Properties predicted by machine learning (not simulated directly):

NbCu2Ga5 in Immm, No. 71 by ML-r2SCAN → G 51 GPa
NaSc2AsS2 in R-3m, No. 166 by ML-r2SCAN → G 42.5 GPa